formula & symmetry & system & functional & remark & result \\
\hline
CuGaSe2 & I-42d & Mg on Cu's site, in the growth that favours it most & ML-r2SCAN+rVV10 with HSE06 band edges & further charges may be stable & ΔH$_{f}$ (E$_{F}$ = E$_{VBM}$ + E$_{g}$/2) 0.5 eV \\
tetragonal Ga (gallium) & I4/mmm & Ti as a dilute alloying solute & ML-r²SCAN & - & solution energy relative to the elemental solute -1.0 eV \\